Machine-learning estimates, not calculations

| Compound | Functional | Remark | Ideal work of separation [J m-2] |
|---|---|---|---|
| I41/amd Mo2N(001) on R-3m RbSmS2(0001) | ML-predicted r2SCAN+rVV10 | this method failed a lab check: work of separation | 0.32 |
| cubic Cu(110) grown on orthorhombic MoGe2(101) | ML-predicted r2SCAN+rVV10 | - | 3.14 |
| hexagonal ZrB2(0001) grown on tetragonal BiOCl(001) | ML-predicted r2SCAN+rVV10 | this method failed a lab check: work of separation | 1.61 |
| tetragonal V3S(101) grown on trigonal Ta2N(10-10) | ML-predicted r2SCAN+rVV10 | - | 4.18 |